Estimates, from a fitted model

Columns: ML-estimated formation enthalpy [eV/atom]; ML-estimated Debye temperature θ_D [kelvins]
Sm$_2$BiS$_2$Cl$_5$, -1.93 203
NaAg$_9$Te$_5$, -0.20 139
BeSeO$_4$ (beryllium selenate), -1.54 399
YNb$_2$ (P$\bar{3}$1m, no. 162), 0.01 202
ordered Mo$_{0.4}$W$_{0.6}$, -0.04 402
Zn$_7$Sn$_2$, 0.00 220
Co$_3$Al$_2$(TiO$_4$)$_3$, -2.74 640
Al$_{0.77}$Pt$_{0.23}$, -0.65 389
HoAl11, -0.18 432
Mg$_2$Al$_3$Ni, -0.30 469
LiTlO, -1.26 173
Sc$_3$C$_2$, -0.71 553
EuO$_2$, -2.91 386
CeGa3, -0.59 277
AuW$_3$, 0.19 283
Dy$_3$PbI$_{11}$, -1.34 111